Machine-learning estimates, not calculations

orthorhombic CuSbS2 (001) with a cubic NbIr3 (100) overlayer
functional: ML-predicted r2SCAN+rVV10
remark: this method failed a lab check: work of separation
separation work: 2.67 J/m^2

Pm-3m HoHg(111) on R-3c Ga2O3(0001)
functional: ML-predicted r2SCAN+rVV10
remark: this method failed a lab check: work of separation
separation work: 3.39 J/m^2